# ML estimates for real and hypothetical materials (not calculations)

ML-RPBE run on orthorhombic Fe4Se3S(010) surface (Pmn21, #31) finished: E_ads(O) from RPBE = 1.43 eV
ML-r2SCAN+rVV10 run on R-3m TlBiTe2(10-14) on R-3c LaAlO3(10-14) (remark: this method failed a lab check) finished: interfacial work of separation = 0.58 J/m^2
ML-r2SCAN+rVV10 run on rhombohedral Cs3LaTl2Re2Cl14 (R3, #146) finished: hole mass = 15.6 mₑ
ML-r2SCAN with hybrid band edges run on HfTe1.22N0.52 on top of 4H-SiC (remark: a learned potential made the glass; this method failed a lab check) finished: band offset CBM(insulator) − CBM(semiconductor) = 0.28 eV
ML-HSE06 + spin-orbit coupling run on GaP0.625Sb0.375/In0.5Al0.125Ga0.375As0.25P0.75 on Hg0.1875Cd0.8125S(110) (remark: this method failed a lab check) finished: band offset CBM(second layer) − CBM(first layer) = -0.18 eV
ML-r2SCAN run on orthorhombic CoAl3Ta2(110) surface (Pbcn, #60) finished: workfunction = 4.36 eV
ML-r2SCAN with HSE06 band edges run on trigonal Ba3ZnAs2O9 (P-3m1, #164), O vacancy defect (remark: further charges may be stable) finished: charge-state transition level (+/0) referenced to the VBM = 1.64 eV
ML-r2SCAN run on hexagonal LaRh2P (P63/mmc, #194) finished: plasma frequency = 3.84 eV